A fitted model's guesses

[ML-r2SCAN] Rb4Re2O9 (space group P21), neutral O vacancy, O-rich: E_form = 2.87 eV
[ML-r2SCAN+rVV10] Au2ZnSe4 (space group I-4), neutral Au vacancy (V_{Au}), Au-rich chemical potentials: E_form = 1.48 eV